Neural-network predictions

Q: What does ML-DFT-r2SCAN give for Sc4Os3Pb (Im-3m)?
A: The imaginary dielectric function ε2 (interband only) at 5 eV is 14.

Task: estimate the ML-DFT-r2SCAN result for SrYIr (Pnma, no. 62).
Answer: imaginary dielectric function ε2 (interband only) at 5 eV 5.3

Q: What does ML-DFT-r2SCAN give for MoHg5 (R-3c, no. 167)?
A: The imaginary dielectric function ε2 (interband only) at 5 eV is 5.4.

Task: estimate the ML-r²SCAN+rVV10 result for Ni3TiTe4 (P3m1, no. 156).
Answer: imaginary dielectric function ε2 (interband only) at 5 eV 7.1

Task: estimate the ML-DFT-r2SCAN result for Tm3Cu4Sr4 (I422, no. 97).
Answer: imaginary dielectric function ε2 (interband only) at 5 eV 3.5

Q: What does ML-DFT-r2SCAN give for Y8Ti2Ni3P10 (P6_3/mmc, no. 194)?
A: The imaginary dielectric function ε2 (interband only) at 5 eV is 9.

Q: What does ML-DFT-r2SCAN give for Sr6La4Ta3Ti2Nb5N20 (Cm, no. 8)?
A: The imaginary dielectric function ε2 (interband only) at 5 eV is 6.1.

Q: What does ML-DFT-r2SCAN give for Ta18Ti5Cr6Pd3 (P3m1, no. 156)?
A: The imaginary dielectric function ε2 (interband only) at 5 eV is 12.

Task: estimate the ML-r²SCAN+rVV10 result for Cu4InBi12 (Im-3, no. 204).
Answer: imaginary dielectric function ε2 (interband only) at 5 eV 4.6

Q: What does ML-DFT-r2SCAN give for Zn3Ag9Pd3Pt (C2)?
A: The imaginary dielectric function ε2 (interband only) at 5 eV is 4.4.

Task: estimate the ML-DFT-r2SCAN result for titanium monocarbide (Fm-3m, no. 225).
Answer: imaginary dielectric function ε2 (interband only) at 5 eV 11

Task: estimate the ML-DFT-r2SCAN result for La4AuCu3 (P4/mmm).
Answer: imaginary dielectric function ε2 (interband only) at 5 eV 9

Task: estimate the ML-DFT-r2SCAN result for SnRhCuZn (F-43m).
Answer: imaginary dielectric function ε2 (interband only) at 5 eV 9

Task: estimate the ML-DFT-r2SCAN result for Ag3Pb2Se2 (R-3m, no. 166).
Answer: imaginary dielectric function ε2 (interband only) at 5 eV 6.1

Task: estimate the ML-DFT-r2SCAN result for Sr2Ba2Pt3 (R-3m, no. 166).
Answer: imaginary dielectric function ε2 (interband only) at 5 eV 5.1

Q: What does ML-DFT-r2SCAN give for HfTi2Nb3 (P3m1, no. 156)?
A: The imaginary dielectric function ε2 (interband only) at 5 eV is 12.